ML estimates for known or invented materials (not simulated directly):

Ca2ScReAgH9 (P-1) / ML-r2SCAN / high-frequency dielectric constant ε_∞ (r2SCAN): 6.42
Be4In6Mg8O14S7 (Pc) / ML-r2SCAN / optical dielectric constant: 4.15
Cs2RbBiTe3 (Pnma) / ML-HSE06 / optical dielectric constant: 4.90
La3AlPo6 (Cmc21) / ML-HSE06 / optical dielectric constant: 9.4
Cs3IF2 (Immm) / ML-r²SCAN and r²SCAN+rVV10 / optical dielectric constant: 2.60
K3NbTe4 (P-43m) / ML-HSE06 / optical dielectric constant: 4.29
F15MnNa5Zr2 (Cmcm) / ML-HSE06 / optical dielectric constant: 2.06
O2RbSb (C2/c) / ML-HSE06 / optical dielectric constant: 3.30
MnGd4H4O4·4H2O (P-1) / ML-HSE06 / optical dielectric constant: 3.33
Ba4O3P6Ra2Sr6 (R-3m) / ML-r²SCAN and r²SCAN+rVV10 / optical dielectric constant: 6.68
Al4HgS5 (I4mm) / ML-HSE06+D3 / optical dielectric constant: 5.10
BaMoF6 (R-3) / ML-r²SCAN+U and HSE06 / optical dielectric constant: 2.42
In2Ni3Sb2P2O15 (P-1) / ML-HSE06 / optical dielectric constant: 3.78
Ag2AlGaO4 (P1) / ML-HSE06 / optical dielectric constant: 3.81
AlLaO3 (Pm-3m) / ML-HSE06 / optical dielectric constant: 4.23
Ca2F8GaLi (Cmmm) / ML-HSE06 / optical dielectric constant: 2.00
Bi2O9Si3 (P63/m) / ML-HSE06 / optical dielectric constant: 3.24
AlBi3O6 (P1) / ML-r2SCAN / optical dielectric constant: 5.00
CuS2TaTe2Tl2 (Cmm2) / ML-HSE06 / optical dielectric constant: 7.29
O32SiSr16V7 (P-1) / ML-r²SCAN+U and HSE06 / optical dielectric constant: 4.28
Cs2Li2Te4Ti (P-4m2) / ML-r²SCAN and r²SCAN+rVV10 / optical dielectric constant: 5.02
C22H34O4 (P-1) / ML-HSE06 / optical dielectric constant: 2.57
MoO5V (Pmn21) / ML-HSE06 / optical dielectric constant: 4.89
Ag2CdO2Se2Sn (C2) / ML-r2SCAN / high-frequency dielectric constant ε_∞ (r2SCAN): 7.66
CsRb2CuAg6Au2S6 (P-1) / ML-r2SCAN / high-frequency dielectric constant ε_∞ (r2SCAN): 5.39
CLaO6Ta (P-31c) / ML-HSE06 / optical dielectric constant: 3.58
Ag5S5Sc2Se5Y3 (P-1) / ML-r2SCAN / optical dielectric constant: 8.1
HfMnO6Y2 (P21/c) / ML-HSE06 / optical dielectric constant: 4.08
BBi28O48Sc3 (C2/c) / ML-r2SCAN / optical dielectric constant: 5.64
Ni2TiSi2O8 (P-1) / ML-HSE06 / optical dielectric constant: 3.66
BaO7Te2Zr (Ama2) / ML-HSE06 / optical dielectric constant: 3.98
GeRb2S3 (C2/m) / ML-r²SCAN and r²SCAN+rVV10 / optical dielectric constant: 3.47